Machine-learning estimates, not calculations

## cubic ZnS(110)/rhombohedral NaLuS2(10-14)
ML-estimated r2SCAN+rVV10 results
work of separation: 0.72 J/m²

## orthorhombic MoO3(100)/orthorhombic Cs2S3(010)
ML-estimated r2SCAN+rVV10 results
work of separation: 0.57 J/m²